Rough figures, taken from calculations and perturbed at random

crystal  system  functional  result
m-hafnia  Hf-site Sn neighboring an interstitial H atom  approximate HSE06  complex binding energy for (Sn_Hf–H_i)• from Sn_Hf× + H_i• (> 0 is attractive) 0.24 eV
alpha-aluminum oxide  O-site N neighboring an O vacancy  approximate HSE06  complex binding energy for (N_O–V_O)• from N_O′ + V_O•• (> 0 is attractive) 1.65 eV